However they are worded, all statements below give machine-learned estimates of the named method's results, not calculations or measurements. Some random noise has been added.

The table lists the ML-HSE06 neutral-state binding energy for an interstitial W atom paired with the P-on-B substitution at nearest-neighbour distance in bulk hexagonal BN as 2.0 eV.
When a vacant site bordered by two S in substitutional positions in Ge (Fd-3m) with the B interstitial attached is treated with ML-HSE06, the attachment energy (one extra neutral interstitial joining a neutral cluster, positive if bound) is about 2.9 eV.
When Ru at an interstitial site at the amorphous Al0.5Ca0.5O0.91N0.23/Si3Ge(001) interface (remark: an idealized interface; a learned potential made the glass) is treated with ML-r2SCAN, the segregation energy (minimum dopant energy over interface sites minus its energy within the semiconductor) is -1.2 eV.
The segregation energy (energy change on moving the dopant from inside the semiconductor to its most stable interface site) that ML-r2SCAN assigns to interstitial Na at the buried interface of ScCo-covered SiGe(001) (remark: an idealized interface) is -1.3 eV.
The ML-r2SCAN functional places the dopant segregation energy for substitutional Si at the interface that Ge(001) forms with Ag3Sn (remark: an idealized interface) at 0.0 eV.
ML-HSE06 predicts the pair binding energy (neutral charge states, negative if unbound) for the Al_i defect immediately neighbouring one Te atom in place of a host O atom in hafnon, HfSiO4 to be -0.5 eV.
Entry for the Ta(110)/molybdenum disilicide-type MoSi2(001) boundary decorated with F at an areal density of 6.5 nm^-2 (remark: not checked against measurements): ML-r2SCAN impurity-modified work of separation = about 0.80 J/m².
For Co(0001)/SrO-ended SrTiO3(001) (cubic perovskite structure) with B at a coverage of 1/4 ML between film and substrate (remark: not checked against measurements), the relaxed work of separation (cost per unit area of detaching the film, with the impurity on the more favourable face) expected from ML-r2SCAN is about 2.6 J/m2.
If you need the defect binding energy (pair and separate parts all uncharged, positive means bound) for a complex of interstitial Ru and Al occupying one Ge site at nearest-neighbour separation in SiGe, ML-HSE06 gives about 1.5 eV.
The entry for Ga on a host lattice site at the interface of Zr3In on Si(001) (remark: an idealized interface) records the ML-r2SCAN segregation energy (final minus initial energy as the dopant leaves the semiconductor interior for the best interface site) as -1.2 eV.
Within ML-HSE06, the binding energy (separated minus paired, all defects neutral) for the nearest-neighbour pair of interstitial Li and the Re_Si substitutional defect in SiGe comes to about 1.6 eV.
The short answer is that the ML-HSE06 binding energy of the added interstitial for a cluster of two S substituted next to a vacancy in Ge with a single Cu interstitial attached (remark: all defects neutral) is about 2.71 eV.
For an interstitial N atom in the interfacial region of Sb/Si(001) (remark: an idealized interface), we find the ML-r2SCAN dopant segregation energy (positive if the dopant prefers the semiconductor interior to every interface site) to be -0.6 eV.
